# Surrogate-model predictions for real and hypothetical materials (not first-principles results)

With ML-r²SCAN+U, we obtain for Cs$_{8}$Mg$_{21}$Fe$_{8}$O$_{33}$ (I4mm, tetragonal) a ΔE$_{f}$ of -2.34 eV/atom.
Calculations on the (10$\bar{1}$) face of NiGe$_{2}$ (nickel digermanide) (P2$_{1}$/c, monoclinic) with ML-r²SCAN yield a work function Φ of 4.62 eV.